These calculated values have been blurred a little, so none is exact

| formula | space group | case | method | Eb (isolated defects minus complex) for Fermi level in the middle of the gap [eV] |
|---|---|---|---|---|
| monoclinic HfO2 | P21/c | Lu on Hf's site next to Mg on Hf's site | approximate HSE06 | -0.19 |